Surrogate-model predictions

Ru(0001) on top of AlF₃(101̄0) by ML-predicted r²SCAN+rVV10 (remark: this method failed a lab check: a work of adhesion's change between two substrates) -> interface separation energy 0.6 J/m2
rhombohedral Bi₂Te₂Se(0001)/tetragonal Ba₄Sb₂O(001) stack by ML-predicted r²SCAN+rVV10 -> work of separation per unit area 0.4 J/m2